All values below are estimates from a machine-learned model of what the named method would give, not calculations or measurements. Some random noise has been added.

Density functional theory with ML-predicted r2SCAN+rVV10 puts the work of separation after relaxation for an overlayer of Mo(110) on Hf-ended SrHfO3(101) (orthorhombic perovskite structure) with 3.0 atoms/nm² of C at the buried interface (remark: this method failed a lab check: a work of adhesion's change between two substrates) at 1.70 J/m².
The separation energy per unit area (after relaxation, impurity kept on the side that minimizes the energy) that ML-predicted r2SCAN+rVV10 assigns to the interface between W(110) and HfN(110) (rock salt structure) containing S at 12.7 atoms per nm² (remark: this method has passed no lab check, and failed one on pairs that react) is 2.6 J/m2.
For the Au(001)-on-MnP-type IrSi(011) interface carrying 1.4e15 B atoms per square centimetre (remark: not checked against measurements), the relaxed separation work (lower of the values for leaving the impurity on the film or on the substrate) at the ML-predicted r2SCAN level of theory is about 1.19 J/m².
Using ML-predicted HSE06, we find that the overall binding energy for the SBe3V complex in Si (remark: all defects neutral) is 7.37 eV.
If ML-predicted HSE06 is used for one Pd atom in an interstitial position directly beside Au substituting for Ge in germanium, the resulting association energy (energy released on pairing, with all species neutral) is 0.8 eV.
Within the ML-predicted HSE06 approximation, the neutral binding energy (referenced to the two isolated neutral defects, positive if pairing is favoured) for an interstitial Cu atom and Sr occupying one Si site in adjacent positions in the α-quartz SiO2 lattice takes the value about 7.4 eV.
We consider the RuAl(110)-on-W-ended tungsten carbide-type WC(0001) interface carrying Cl at 0.21 monolayer coverage (remark: not checked against measurements), for which the ML-predicted r2SCAN work of separation (relaxed, with the impurity staying on whichever surface gives the lower energy) is 1.1 J/m².
Note that the ML-predicted HSE06 binding energy (separated minus paired, all defects neutral) for Mn on the Ge sublattice immediately neighbouring substitutional Cd on the Ge site in SiGe, ordered as zinc blende (the real alloy is random) is 0.7 eV.
Our ML-predicted HSE06 estimate of the binding energy (neutral pair relative to its separate neutral parts, positive if bound) for S on a host lattice site immediately neighbouring a single In atom replacing Si in silicon is 1.8 eV.
Note that the ML-predicted HSE06 total association energy (energy released when the vacancy and all dopants come together, all species neutral) for a vacancy with one Al and three S on neighbouring lattice sites in germanium is about 6.0 eV.
